Rough figures, taken from calculations and perturbed at random

Crystal  Symmetry  System  Functional  Remark  Result
bixbyite In2O3  Ia-3  vacancy–silicon defect pair (V_{O}–Si_{In})  approximate HSE06 hybrid DFT  -  Eb (neutral pair from neutral constituents, energy released on pairing) 0.23 eV
InGaZnO4 (indium gallium zinc oxide)  P2/m  fluorine–aluminum defect pair (F_{O}–Al_{Ga}), alloy in an ordered configuration  approximate HSE06 hybrid DFT  -  Eb (p-type limit, EF = Ev, energy released on pairing) 0.45 eV
α-Al2O3  R-3c  nitrogen–fluorine defect pair (N_{O}–F_{O})  approximate HSE06 hybrid DFT  -  Eb (F_{O}^{-} + N_{O}^{-} -> (F_{O}-N_{O})^{2-}, energy released on pairing) -0.7 eV
Ge  -  tin–sulfur defect pair (Sn_{Ge}–S_{Ge})  approximate HSE06 hybrid DFT  -  Eb (S_{Ge}^{0} + Sn_{Ge}^{0} -> (S_{Ge}-Sn_{Ge})^{0}, energy released on pairing) 0.13 eV
cubic diamond (C)  -  carbon–oxygen defect pair (C_{i}–O_{C})  approximate HSE06 hybrid DFT  -  Eb (n-type limit, EF = Ec, energy released on pairing) 7.15 eV
monoclinic O2Zr  P21/c  niobium–lanthanum defect pair (Nb_{Zr}–La_{Zr})  approximate HSE06 hybrid DFT  the host may rearrange around La_Zr–Nb_Zr(+2); the host may rearrange around La_Zr(+1)  Eb (La_{Zr}^{+} + Nb_{Zr}^{+} -> (La_{Zr}-Nb_{Zr})^{2+}, energy released on pairing) 0.16 eV
monoclinic HfO2  P21/c  Ca on Hf's site next to N on O's site  approximate HSE06 hybrid DFT  -  Eb (n-type limit, EF = Ec, energy released on pairing) -0.6 eV
GaN (gallium nitride)  -  sulfur–lithium defect pair (S_{N}–Li_{Ga})  approximate HSE06 hybrid DFT  -  Eb (Li_{Ga}^{0} + S_{N}^{+} -> (Li_{Ga}-S_{N})^{+}, energy released on pairing) 1.15 eV
4H-SiC  P63mc  Cl on C's site next to P on Si's site  approximate HSE06 hybrid DFT  Cl_C–P_Si(+4) may not be converged  Eb (p-type limit, EF = Ev, energy released on pairing) -2.01 eV
Si  -  gallium–aluminum defect pair (Ga_{Si}–Al_{Si})  approximate HSE06 hybrid DFT  -  Eb (EF = Ev + Eg/2, energy released on pairing) -0.33 eV
beta-Ga2O3  C2/m  chlorine–calcium defect pair (Cl_{O}–Ca_{Ga})  approximate HSE06 hybrid DFT  -  Eb (Ca_{Ga}^{-} + Cl_{O}^{+} -> (Ca_{Ga}-Cl_{O})^{0}, energy released on pairing) 0.46 eV
HfO4Si  I41/amd  silicon–phosphorus defect pair (Si_{Hf}–P_{Si})  approximate HSE06 hybrid DFT  the host may rearrange around Si_Hf(+2)  Eb (p-type limit, EF = Ev, energy released on pairing) 0.04 eV